Machine-learning estimates, not calculations

Task: estimate the ML-r2SCAN+rVV10 result for a film of NbGe2(10-10) on AlTaO4(010) (remark: this method failed a lab check: work of separation).
Answer: ideal work of separation 1.5 J m-2

Q: What does ML-r2SCAN+rVV10 give for a film of RuSb2(110) on BaCl2(001)?
A: The ideal work of separation is 0.33 J m-2.

Q: What does ML-r2SCAN+rVV10 give for a film of hexagonal CuAlO2(10-10) on K2MgH4(001)?
A: The ideal work of separation is 0.43 J m-2.

Q: What does ML-r2SCAN+rVV10 give for a film of LaCu2(0001) on AuSn(10-10)?
A: The ideal work of separation is 2 J m-2.

Task: estimate the ML-r2SCAN+rVV10 result for Pm-3n V3Sn(100) on I4/mcm Ni2B(110).
Answer: ideal work of separation 4.37 J m-2

Task: estimate the ML-r2SCAN+rVV10 result for Fm-3m LuS(100) on I4/mmm La2BiO2(101).
Answer: ideal work of separation 1.49 J m-2

Task: estimate the ML-r2SCAN+rVV10 result for a film of ZrAl3(001) on MoC(10-10).
Answer: ideal work of separation 4.57 J m-2

Task: estimate the ML-r2SCAN+rVV10 result for a film of Fe3Al2Si4(010) on cubic CdSe(110) (remark: this method failed a lab check: work of separation).
Answer: ideal work of separation 1.42 J m-2

Task: estimate the ML-r2SCAN+rVV10 result for Pm-3m NdCd(110) on Fm-3m ZrN(100).
Answer: ideal work of separation 1.78 J m-2

Q: What does ML-r2SCAN+rVV10 give for a film of Hf5Si3(0001) on NiS(11-20)?
A: The ideal work of separation is 3.56 J m-2.

Task: estimate the ML-r2SCAN+rVV10 result for Pm-3n Nb3Sn(111) on P-3m1 CaCd2As2(0001) (remark: this method failed a lab check: work of separation).
Answer: ideal work of separation 2.42 J m-2

Q: What does ML-r2SCAN+rVV10 give for a film of Zn(0001) on ZrB12(100)?
A: The ideal work of separation is 1.97 J m-2.

Task: estimate the ML-r2SCAN+rVV10 result for a film of TiO(20-1) on CdSnAs2(110) (remark: this method failed a lab check: work of separation).
Answer: ideal work of separation 1.76 J m-2

Task: estimate the ML-r2SCAN+rVV10 result for a film of MoP2(111) on TiIr3(100).
Answer: ideal work of separation 4.22 J m-2

Task: estimate the ML-r2SCAN+rVV10 result for Pm-3n Mo3Ge(111) on R-3m BaNiF6(11-20) (remark: this method failed a lab check: work of separation).
Answer: ideal work of separation 3.21 J m-2

Task: estimate the ML-r2SCAN+rVV10 result for a film of Ho(10-11) on Nb(100).
Answer: ideal work of separation 3.19 J m-2

Task: estimate the ML-r2SCAN+rVV10 result for a film of PrMg(111) on Sr3P2O8(0001) (remark: this method failed a lab check: work of separation).
Answer: ideal work of separation 1.31 J m-2

Task: estimate the ML-r2SCAN+rVV10 result for a film of InS(010) on AlSb(111)B.
Answer: ideal work of separation 0.78 J m-2

Task: estimate the ML-r2SCAN+rVV10 result for a film of PaAs2(001) on Nb2AlC(0001).
Answer: ideal work of separation 3.26 J m-2

Task: estimate the ML-r2SCAN+rVV10 result for a film of ZrRh3(110) on Th3N4(0001) (remark: this method failed a lab check: work of separation).
Answer: ideal work of separation 2.37 J m-2

Q: What does ML-r2SCAN+rVV10 give for Cmcm BaPd(010) on Fm-3m AgBr(100) (remark: this method failed a lab check: work of separation)?
A: The ideal work of separation is 1.25 J m-2.

Task: estimate the ML-r2SCAN+rVV10 result for R-3c LaCuO3(10-14) on P63/mmc Co(0001).
Answer: ideal work of separation 2.95 J m-2

Task: estimate the ML-r2SCAN+rVV10 result for Im-3m Cr(100) on Fm-3m CrN(100) (remark: this method failed a lab check: work of separation).
Answer: ideal work of separation 3.15 J m-2

Task: estimate the ML-r2SCAN+rVV10 result for a film of Ca(111) on PtSn2(111).
Answer: ideal work of separation 1.81 J m-2